Estimates for ideal, clean interfaces

film of hexagonal Pm(0001) on face-centered cubic Pt(111)
functional: ML-r²SCAN+rVV10
work per unit area to separate the interface into two free surfaces: 4.8 J/m2

film of tetragonal W2B(211) on tetragonal LaOCl(001)
functional: ML-r²SCAN+rVV10
remark: this method failed a lab check: work of separation
work per unit area to separate the interface into two free surfaces: 0.7 J/m2

film of tetragonal FePt(001) on oP10-CrB4(001)
functional: ML-r²SCAN+rVV10
work per unit area to separate the interface into two free surfaces: 4.6 J/m2

film of hexagonal Zr(0001) on rhombohedral KPrO2(0001)
functional: ML-r²SCAN+rVV10
remark: this method failed a lab check: work of separation
work per unit area to separate the interface into two free surfaces: 0.4 J/m2

film of tetragonal Ba2PbO4(110) on cubic ScN(100)
functional: ML-r²SCAN+rVV10
work per unit area to separate the interface into two free surfaces: 1.4 J/m2

film of cubic LaS(100) on hexagonal AlB2(0001)
functional: ML-r²SCAN+rVV10
work per unit area to separate the interface into two free surfaces: 2.4 J/m2

Fm-3m TiN(100) on Pa-3 PtP2(100)
functional: ML-r²SCAN+rVV10
remark: this method failed a lab check: work of separation
work per unit area to separate the interface into two free surfaces: 2.2 J/m2

Cmcm Pd3S(111) on I4/mmm Y2BiO2(103)
functional: ML-r²SCAN+rVV10
work per unit area to separate the interface into two free surfaces: 2 J/m2

P-3m1 Ti2O(01-11) on P-6m2 ZrTe(10-11)
functional: ML-r²SCAN+rVV10
work per unit area to separate the interface into two free surfaces: 2.3 J/m2

P63/mmc Zr(0001) on P-3m1 Ge2Sb2Te5(0001)
functional: ML-r²SCAN+rVV10
remark: this method failed a lab check: work of separation
work per unit area to separate the interface into two free surfaces: 2 J/m2

P-4m2 CdZnTe2(100) [zincblende (110)] on P4/nmm BaHCl(001)
functional: ML-r²SCAN+rVV10
work per unit area to separate the interface into two free surfaces: 0.3 J/m2

P63/mmc Mg(0001) on Im-3m W(111)
functional: ML-r²SCAN+rVV10
work per unit area to separate the interface into two free surfaces: 2.8 J/m2

P-62m TaN(10-10) on I4/m Nb21S8(110)
functional: ML-r²SCAN+rVV10
work per unit area to separate the interface into two free surfaces: 4.7 J/m2

film of orthorhombic NbB(010) on rhombohedral Ga2O3(10-11)
functional: ML-r²SCAN+rVV10
remark: this method failed a lab check: work of separation
work per unit area to separate the interface into two free surfaces: 3.1 J/m2

film of tetragonal K2PdCl4(100) on chalcopyrite CaGeN2(110)
functional: ML-r²SCAN+rVV10
work per unit area to separate the interface into two free surfaces: 0.4 J/m2

film of C49 ZrSi2(001) on orthorhombic LaRhO3(110)
functional: ML-r²SCAN+rVV10
remark: this method failed a lab check: work of separation
work per unit area to separate the interface into two free surfaces: 2.8 J/m2

film of face-centered cubic Al(111) on orthorhombic Cu2GeTe3(121)
functional: ML-r²SCAN+rVV10
work per unit area to separate the interface into two free surfaces: 1 J/m2

film of cubic LaMg(110) on tetragonal Hf3Te2(001)
functional: ML-r²SCAN+rVV10
work per unit area to separate the interface into two free surfaces: 1.1 J/m2

film of Co2Si-type Ni2Ge(001) on cubic Fe4N(100)
functional: ML-r²SCAN+rVV10
work per unit area to separate the interface into two free surfaces: 4.4 J/m2

Sr(111) on top of LaOBr(001) (matlockite type)
functional: ML-r²SCAN+rVV10
remark: this method failed a lab check: a work of adhesion's change between two substrates
reversible work per unit area to separate the interface into two free surfaces: 0.4 J/m2

film of cubic V3Sb(110) on tetragonal RuIn3(101)
functional: ML-r²SCAN+rVV10
remark: this method failed a lab check: work of separation
work per unit area to separate the interface into two free surfaces: 3.9 J/m2

film of orthorhombic HfSi(110) on hexagonal Ti(0001)
functional: ML-r²SCAN+rVV10
work per unit area to separate the interface into two free surfaces: 3.9 J/m2

Sr(111) on TaN(10−11) (ε-TaN structure)
functional: ML-r²SCAN+rVV10
remark: this method has passed no lab check, and failed one on pairs that react
reversible work per unit area to separate the interface into two free surfaces: 2 J/m2

film of face-centered cubic Au(110) on orthorhombic LaYO3(001)
functional: ML-r²SCAN+rVV10
remark: this method failed a lab check: work of separation
work per unit area to separate the interface into two free surfaces: 1.3 J/m2